Rough figures, taken from calculations and perturbed at random.

The value we adopt for the approximate r2SCAN+rVV10 with HSE06 band edges electron injection barrier of tetragonal PdHg(101)/tetragonal AgYTe₂(100) (remark: this method failed a lab check: a barrier's change between two metals on one substrate) is 0.85 eV.
Approximate DFT-HSE06 puts the pair binding energy for neutral pair from neutral constituents (energy released on pairing) for Sc on Hf's site next to Ta on Hf's site in HfO2 (Pca21) at about 4.20 eV.
Using approximate DFT-r2SCAN, we find that the grain boundary segregation free energy for Se solute in Au at 850 K is -0.52 eV.
The lowest obtained energy ΔE_min at 4.37 Å defect spacing and charge 0, measured from the closest-pair configuration for Ca on Al's site next to Hf on Al's site in wurtzite AlN (P63mc), according to approximate DFT-r2SCAN, is -0.05 eV.
Method: approximate HSE06 with spin–orbit coupling; property: E_seg (bulk → site); structure: a substitutional boron impurity at the a-Ti₀.₃₃(Si,Ge)0.67-on-Si₀.₅Ge₀.₅ contact (sample 2, atomic plane 2, Si site 1, first shell of 2 Ge and 2 Si); value: -0.18 eV.
Result for a Ca substitutional on Zr adjacent to a Mg substitutional on Zr (CaZr–MgZr) in m-ZrO₂, approximate DFT-r2SCAN level, lowest obtained energy ΔE_min at 4.56 Å defect spacing and charge -4, measured from the closest-pair configuration: 0.03 eV.
The table lists the approximate DFT-HSE06 interfacial segregation energy (Si bulk reference) for thallium occupying the silicon site at the interface of GaP grown on (001)-oriented silicon (areal density 1.69 × 10¹⁴ cm⁻²) as -0.75 eV.
The barrier height for electrons going from WTeS to BN obtained with approximate r2SCAN+rVV10 with HSE06 band edges for the BN/WTeS vdW heterojunction is about 3.26 eV.
Applied to Ga in place of Ge or Si at the interface of Si0.5Ge0.5 on Si(110) (0.6×10¹⁴ per cm²) (remark: the alloy is an ordered stand-in), approximate DFT-r2SCAN gives the segregation energy from bulk Si₀.₅Ge₀.₅ as about 0.02 eV.
Evaluating the upper bound to the energy barrier for 2D migration in the (0 1 0) plane for Ag interstitial migration in ordered ferroelectric HfZrO₄ (q=+1) with approximate DFT-r2SCAN gives 1.20 eV.
Approximate DFT-r2SCAN predicts the energy difference ΔE (Al site in the bulk-like region of Al₀.₂₅Ga₀.₇₅As minus main interfacial site) for B replacing Al or Ga at the interface of Al₀.₂₅Ga₀.₇₅As grown on GaAs(001) (areal density 1.56 × 10¹⁴ cm⁻²) to be 0.02 eV.
This section concerns the interface of Ge on Si(110), whose barrier height for holes going from Ge to Si in approximate DFT-HSE06 is about 0.8 eV.
For a system consisting of cubic ZrC(100)/cubic MnSe(100) (remark: this method failed a lab check: a barrier's change between two metals on one substrate), the approximate r2SCAN+rVV10 with HSE06 band edges hole injection barrier is 0.70 eV.
